Predictions of a model fitted to DFT

At the ML-r²SCAN level, Ga/Nb site exchange in lacunar spinel GaNb4S8 (charge: 0) shows an energy to exchange two nearby atoms of 2.60 eV.
According to ML-r²SCAN, Hf and Si on each other's sites in Hf3Si [P42/n] (charge: 0) has an energy to exchange two nearby atoms of 3.51 eV.
According to ML-r²SCAN+U, O/Te site exchange in TeO2 [P4_2/mnm] (charge: 0) has an energy to exchange two nearby atoms of 4.96 eV.
At the ML-r²SCAN level, Au/Ga site exchange in AuGa [P6_3/mmc] (charge: 0) shows an energy to exchange two nearby atoms of 0.89 eV.